- Fe2P on Si(001), with segregated In: ML-r2SCAN with HSE06 band edges (remark: this method failed a lab check) n-type Schottky barrier height 0.5 eV
- orthorhombic NbTiGdO6 (space group Pna21): ML-r2SCAN optical dielectric constant 5.4
- (0001)-oriented trigonal Zr7Ni6S14 surface (space group P3): ML-r2SCAN+rVV10 surface energy γ 0.8 J m-2
- monoclinic SnSbAs2 (space group Cm): ML-r2SCAN+rVV10 ω_p 6.3 eV
- rhombohedral CeGe2Sb4Pt2Au6 (space group R3): ML-r2SCAN ΔH_f -0.3 eV atom⁻¹
- monoclinic Ca2O2Cl3 (space group C2/m): ML-r2SCAN estimated E_g 1.9 eV
- HfS2 (space group P-3m1), Fe on Hf's site, in the growth that favours it most: ML-r2SCAN+rVV10 with HSE06 band edges (remark: further charges may be stable) formation energy ΔE_f with the Fermi level at the center of the bandgap 1.3 eV
- Ca7NiO8 (space group P4/mmm), at 300 K: ML-r2SCAN+U monoisotopic lattice thermal conductivity 12 W/m-K
- C15H16INO3 (space group P21), O on N's site: ML-r2SCAN+rVV10 with HSE06 band edges (remark: further charges may be stable) (+/0) donor level above the valence band 1.5 eV
- trigonal CdBaB4O8 (space group P-31m): ML-r2SCANh (remark: without LO-TO splitting) highest phonon wavenumber at q = 0 (without LO–TO splitting) 1421 1/cm
- monoclinic BiGa3Lu4Ba4O16 (space group C2): ML-DD-RSH-CAM with spin-orbit coupling estimated E_g 5.4 eV
- orthorhombic In2BaSe4 (space group Fddd), missing Se atom (v_{Se}): ML-HSE06 (remark: further charges may be stable) (0/-) acceptor level above the valence band 2.5 eV
- tetragonal BTi17N18 (space group P4/mmm), neutral missing N atom (v_{N}), N-rich: ML-r2SCAN formation energy 1.5 eV
- monoclinic BiYO3 (space group C2/c): ML-r2SCAN r2SCAN-calculated ε_inf 4.4
- orthorhombic BiNaSe2 (space group Pnma): ML-r2SCAN (remark: without LO-TO splitting) highest phonon wavenumber at q = 0 (without LO–TO splitting) 206 1/cm
- amorphous Al53Sn47 oxynitride with 30% N: an ML model of a learned potential volumetric mass density 4.2 g/cm3